# Surrogate-model predictions

monoclinic RbHgAuSnTe4 (space group C2) / ML-r2SCAN / formation energy -0.4 eV/atom